{"formula": "titanium manganese antimonide TiMn6Sb4", "sg": "P-6m2", "xc": "ML-r2SCAN meta-GGA", "interband imaginary permittivity ε″ at 5 eV": 9}
{"formula": "calcium titanium iridium silicide Ca2TiIr4Si4", "sg": "P3m1", "xc": "ML-r2SCAN meta-GGA", "interband imaginary permittivity ε″ at 5 eV": 7.9}
{"formula": "La7Cr3As6P6", "sg": "Fmm2", "xc": "ML-r2SCAN meta-GGA", "interband imaginary permittivity ε″ at 5 eV": 10}
{"formula": "LaRh2In3 intermetallic", "sg": "Cmcm", "xc": "ML-r2SCAN meta-GGA", "interband imaginary permittivity ε″ at 5 eV": 9}
{"formula": "lanthanum rhodium germanide LaRh2Ge3", "sg": "Cmcm", "xc": "ML-r2SCAN meta-GGA", "interband imaginary permittivity ε″ at 5 eV": 10}
{"formula": "LaYMg17 intermetallic", "sg": "R3m", "xc": "ML-r2SCAN meta-GGA", "interband imaginary permittivity ε″ at 5 eV": 1.5}
{"formula": "La2BC", "sg": "I-42m", "xc": "ML-r²SCAN+rVV10", "interband imaginary permittivity ε″ at 5 eV": 5.3}
{"formula": "zirconium niobium zinc silicide ZrNbZn2Si4", "sg": "P212121", "xc": "ML-r2SCAN meta-GGA", "interband imaginary permittivity ε″ at 5 eV": 15}
{"formula": "NaSr2Ge2", "sg": "P4/mbm", "xc": "ML-r2SCAN meta-GGA", "interband imaginary permittivity ε″ at 5 eV": 5.3}
{"formula": "Mg6NiIr intermetallic", "sg": "P4/mmm", "xc": "ML-r2SCAN meta-GGA", "interband imaginary permittivity ε″ at 5 eV": 3.6}
{"formula": "TaFe3GeRh", "sg": "C2/c", "xc": "ML-r2SCAN meta-GGA", "interband imaginary permittivity ε″ at 5 eV": 10}
{"formula": "barium iridium silver antimonide Ba2IrAg3Sb4", "sg": "P-4m2", "xc": "ML-r²SCAN+rVV10", "interband imaginary permittivity ε″ at 5 eV": 7.5}